Estimated by a model fitted to DFT

Q: What does ML-r2SCAN+rVV10 give for Ir2Si(001)/Hf3Te2(001)?
A: The work of separation (WoS) is 1 J/m².